# A fitted model's guesses for materials that may not exist (not simulated directly)

[ML-HSE06] K3PdHS2O6Cl2 in #36: predicted bandgap = 3.8 eV